These calculated values have been blurred a little, so none is exact.

Here the metastable transition level above valence band (0/-1) for the N_O-N_O associate in monoclinic HfO2 (#14) is given by approximate r2SCAN as 1.90 eV.
The metastable transition level above valence band (+1/0) that approximate r2SCAN assigns to the C_O-Vac_O associate in HfO2 (#29) is 2.1 eV.
For the metastable transition level above valence band (+5/+4) for the Hf_Ga-S_O associate in monoclinic Ga2O3 (remark: Hf_Ga–S_O(+5) may not be converged; the host may rearrange around Hf_Ga–S_O(+5)), the approximate r2SCAN value is about 0.70 eV.
For the metastable transition level above valence band (-3/-4) for the Ti_Zr-Vac_Zr associate in monoclinic ZrO2 (remark: Ti_Zr–v_Zr can rearrange into a lower defect), the approximate r2SCAN value is 0.75 eV.
With exchange and correlation described by approximate HSE06, the metastable transition level above valence band (-1/-2) for Cl on O's site next to Ga on Zr's site in monoclinic ZrO2 (P21/c) is 4.71 eV.
Using approximate HSE06, we find that the metastable transition level above valence band (-4/-5) for the Ga_Hf-W_Hf associate in ZrHfO4 (#7, compositionally ordered alloy) (remark: some electrons of Ga_Hf–W_Hf(-4) may be the host's own; a level of Ga_Hf–W_Hf may be missing) is about 6.08 eV.
When the Sn_Si-H_i associate in Si is treated with approximate HSE06, the metastable transition level above valence band (+1/0) is 0.8 eV.
The approximate HSE06 number for the metastable transition level above valence band (+3/+2) of the As_N-Zn_Ga associate in GaN (remark: As_N–Zn_Ga(+3) can rearrange into a lower defect; As_N–Zn_Ga can rearrange into a lower defect) is about 0.22 eV.
Approximate HSE06 puts the metastable transition level above valence band (+3/+2) for C on O's site next to La on Zr's site in HfZrO4 (Pc, an ordered alloy) (remark: the host may rearrange around C_O–La_Zr(+3)) at 3.2 eV.
[approximate r2SCAN] The metastable transition level above valence band (+3/+2) for the Ga_Cd-Vac_Te associate in CdTe is about 0.38 eV.
Approximate r2SCAN metastable transition level above valence band (+1/0) for Si on Ga's site next to Te on As's site in zinc-blende GaAs (F-43m): about 0.6 eV.
The table lists the approximate HSE06 metastable transition level above valence band (-1/-2) for the Be_Al-H_i associate in AlAs (remark: Be_Al–H_i(-2) is lower with its parts further apart) as about 1.11 eV.
For the metastable transition level above valence band (0/-1) for the La_Hf-N_O associate in ZrHfO4 (#7, compositionally ordered alloy), the approximate HSE06 value is 2.42 eV.
Approximate HSE06 predicts the metastable transition level above valence band (0/-1) for the C_Si-H_i associate in quartz (SiO2) (#154) to be about 5.18 eV.
For the metastable transition level above valence band (+1/0) for the C_O-H_i associate in ferroelectric orthorhombic HfO2, the approximate r2SCAN value is about 2.26 eV.
Q: What is the approximate HSE06 metastable transition level above valence band (0/-1) for Ba on Hf's site in monoclinic HfO2 (P21/c) (remark: the host may rearrange around Ba_Hf(0))? A: about 1.18 eV.
